Values estimated by a neural network for materials that may not exist (not calculations):

With an ML model of the study of adsorption in HSE06+D4 (starting from r2SCAN+rVV10's structures), we obtain for the (101) surface of Ti3Zn2Bi in I4/mmm an energy change on hydrogen adsorption using the HSE06 hybrid functional with Grimme's D4 dispersion of -1.1 eV.

With ML-r2SCAN+U+rVV10, we obtain for Ag2CuVBr6 in P-3m1 a mh* of 2.8 m_e.

Calculations on Li4TlBiO6 in C2 with ML-r2SCAN+U yield a G of 41 GPa.

Calculations on 1L-BiOCl contacted by Zr(10-10) with ML-r2SCAN+rVV10 with HSE06 band edges (remark: this method failed a lab check) yield an n-type Schottky barrier height of 0.2 eV.

Calculations on Fr3InReSbI6O24 in P1 with ML-r2SCAN yield a G of 15 GPa.

Calculations on Nb2Se3 on N-terminated diamond(111) with ML-r2SCAN with HSE06 band edges (remark: this method failed a lab check) yield an n-type Schottky barrier height of 0.9 eV.

Calculations on 1L-h-BN contacted by Sn(101) with ML-r2SCAN+rVV10 with HSE06 band edges (remark: this method failed a lab check) yield an n-type Schottky barrier height of 2.8 eV.

With ML-r2SCAN, we obtain for Na2ZnSiTeSe3 in Cm (remark: without LO-TO splitting) a highest Γ-point phonon frequency of 415 cm-1.

With ML-r2SCAN+rVV10, we obtain for a-Zr26.5Si11.9O30.8N30.8 (remark: a learned potential made the glass) a formation energy per atom (E_form) of -2.4 eV/atom.

Calculations on rock-salt NbN(100)/trigonal ZrSe2(0001) with ML-r2SCAN+rVV10 (remark: this method failed a lab check) yield a work of separation of 1.1 J m⁻².

With ML-r2SCAN, we obtain for La2SbO5F in P21/c a G of 52 GPa.

With ML-r2SCAN+rVV10 with HSE06 band edges, we obtain for CuAu(101) on top of Sr-terminated SrHfO3(101) an n-type Schottky barrier height of 3.0 eV.

With ML-r2SCAN+rVV10 with HSE06 band edges, we obtain for the rhombohedral RbSmO2(0001)/hexagonal perovskite Ba5Nb4O15(0001) interface (remark: 4f levels left out) a valence band step from Ba5Nb4O15 to RbSmO2 of 1.9 eV.

With ML-r2SCAN, we obtain for Hf4CoAgP2 in Pm a plasma energy of 2.6 eV.

Calculations on the (010) surface plane of PbZn2SiN4 in Pmn2_1 with an ML model of the study of adsorption in HSE06 (starting from r2SCAN's structures) yield an adsorption energy E_ads of CO calculated with the HSE06 hybrid functional of -0.7 eV.

Calculations on amorphous Ni74P18Nb8 with ML-r2SCAN (remark: a learned potential made the glass) yield a dens. of 8.3 g/cc.